A fitted model's guesses for possibly hypothetical materials (not first-principles results)

[ML-r²SCAN and r²SCAN+rVV10] Ba₆TeS₅ [No. 12]: static εr = 13.3
[ML-HSE06 hybrid DFT] Si₃N₄ [No. 227], Cr_Si center (remark: further charges may be stable): (1-/0) acceptor level above the valence band = 3.00 eV
[ML-r²SCAN+rVV10] hexagonal Ti(101̄1)/orthorhombic CdP₂(100) (remark: this method failed a lab check): work of separation W_sep = 2.72 J m⁻²
[ML-r2SCAN meta-GGA] Ag-Zr-Rh compound AgZr₆Rh₂ [No. 12]: K0 = 119 GPa
[ML-r2SCAN meta-GGA] W-Fe-Zn compound WFe₄Zn [No. 216]: intrinsic resistivity at 300 K = 40.2 micro-ohm cm
[ML-r²SCAN+rVV10] Pa-3 PdAs2(100) on R-3c NdAlO3(0001) (remark: this method failed a lab check): work of separation W_sep = 0.67 J m⁻²
[ML-r2SCAN meta-GGA] potassium lithium rhenium oxide K₃Li₂ReO₆ [No. 12]: electron band mass = 1.83 m_e
[ML-r2SCAN meta-GGA] Ir₃Zr/a-SiO₂ interface (remark: a learned potential made the glass): unrelaxed work of separation = 1.44 J m⁻²
[ML-r2SCAN meta-GGA] InTa₄SiC₂(112̄4) [No. 187]: E_surf = 2.11 J m⁻²
[an ML model of a dielectric-dependent hybrid+SOC] CaSn₀.₅Ti₀.₅O₃/CaHfO₃ interface, strained to SrSn₀.₅Ti₀.₅O₃ (001) (remark: this method failed a lab check): CBM of CaHfO₃ relative to CaSn₀.₅Ti₀.₅O₃ = 1.58 eV
[ML-r²SCAN+rVV10] Ca4YSbS4 [Immm], (150) surface: valence band maximum below the vacuum level = 3.64 eV
[ML-r²SCAN+U] Ni₇CuMg₁₂Ca₁₂O₃₂ [No. 1]: effective hole mass = 10.7 m_e
[ML-r²SCAN+U+rVV10] PbNiI₃Cl [No. 2]: electron band mass = 4.6 m_e
[ML-r2SCAN meta-GGA] tantalum gallium hydride Ta₁₀Ga₆H [No. 162] (remark: without LO-TO splitting): top zone-centre optical mode = 619 cm-1
[ML-r2SCAN meta-GGA] amorphous Ga₂O₃-La₂O₃-ZrO₂ (29.1 mol% ZrO₂ and 20.5 mol% La₂O₃, balance Ga₂O₃) (remark: a learned potential made the glass): total dielectric constant (electronic + ionic) = 16.7
[ML-r2SCAN meta-GGA] Sc-Pd-Au compound Sc₅PdAu₄ [No. 123]: plasma frequency ωp = 5.46 eV